# Learned estimates of DFT results for materials that may not exist (not calculations)

| formula | space group | system | functional | ionization energy [eV] |
|---|---|---|---|---|
| monoclinic Fe2Ge2O7 | #14 | (101) face, from the bulk band edges | ML-r²SCAN | 7.87 |
| triclinic Ra3SrMg3BeH16 | #2 | (2-10) face, from the bulk band edges | ML-HSE | 5.44 |
| tetragonal SnP2 | #96 | (100) face, from the bulk band edges | ML-r²SCAN | 5.30 |
| hexagonal K4NaAuP2 | #194 | (10-10) face, from the bulk band edges | ML-HSE | 2.04 |